1. junction between β-(Al0.375Ga0.625)2O3 and β-(Al0.75In0.25)2O3, (001) orientation, at the in-plane lattice constant of β-Al0.75In0.25GaO3: an ML model of a dielectric-dependent hybrid + SOC (remark: this method failed a lab check) electron barrier from the first layer into the second 0.18 eV
2. C4H3N3O (Pna21): ML-r²SCAN+rVV10 mean electron mass 5.2 m_e